## monolayer SnSe2 on Ti(10-11)
ML-r2SCAN+rVV10 with HSE06 band edges results
remark: this method failed a lab check
electron barrier: 0.4 eV